| Crystal | Space group | System | Functional | Valence band maximum below the vacuum level [eV] |
|---|---|---|---|---|
| tin sesquisulfide (Sn₂S₃) | P2₁/m, no. 11 | (101̄) face, from the bulk band edges | ML-r²SCAN+rVV10 | 5.31 |